Neural-network predictions for materials that may not exist (not calculations).

[ML-r2SCAN with HSE06 band edges] rhombohedral Co₂Ge₃S₃ (R3̄), substitutional nitrogen impurity at the sulfur site (remark: further charges may be stable): charge-state transition level (0/-) referenced to the VBM = 0.05 eV
[ML-DFT-r2SCAN] cubic AlRe₂Ti (Fm3̄m), (111)-oriented surface: surface energy per unit area = 2.24 J/m²
[ML-DFT-HSE06] monoclinic BaGeMg (P2₁/m): estimated energy gap = 0.07 eV
[ML-r2SCAN+rVV10 with HSE06 band edges] tetragonal Cd₂HgMgSe₄ (I4̄2m), substitutional lithium impurity at the mercury site (remark: further charges may be stable): charge-state transition level (0/-) referenced to the VBM = 0.13 eV
[ML-HSE06 with spin–orbit coupling] In₀.₆₈₇₅Ga₀.₃₁₂₅As₀.₈₇₅Sb₀.₁₂₅/Al₀.₆₈₇₅Ga₀.₃₁₂₅As₀.₂₅Sb₀.₇₅ heterojunction, strained to In₀.₁₈₇₅Al₀.₈₁₂₅As₀.₁₈₇₅Sb₀.₈₁₂₅ (001) (remark: this method failed a lab check): CBO (Al₀.₆₈₇₅Ga₀.₃₁₂₅As₀.₂₅Sb₀.₇₅ − In₀.₆₈₇₅Ga₀.₃₁₂₅As₀.₈₇₅Sb₀.₁₂₅) = 1.24 eV
[ML-DFT-r2SCAN] ZnSnP14 (Pnma), (111) surface: ionisation energy = 5.43 eV
[ML-r2SCAN+rVV10] Rb3La2CeS6 (C2/m): estimated energy gap = 0.88 eV
[ML-DFT-r2SCAN] tetragonal IrMo₅Rh₄ (P4/mmm): formation energy from the elements = -0.20 eV atom⁻¹